Q: What does ML-r²SCAN give for Ag4P2Se6 (P-3m1, #164) (at a temperature of 300 K)?
A: The volumetric specific heat at constant volume is 1.69 MJ/(m³ K).

Q: What does ML-r²SCAN give for Ni2PdF6 (Pnnm, #58) (at a temperature of 300 K)?
A: The volumetric specific heat at constant volume is 2.86 MJ/(m³ K).